Answer: the room-temperature ML-estimated phonon thermal conductivity of Ca4 P2 Se1 is 1.68 W/m·K.
As for Ag2 Ge1 Te4 Zn1, its ML-estimated lattice thermal conductivity is 0.8 W m⁻¹ K⁻¹.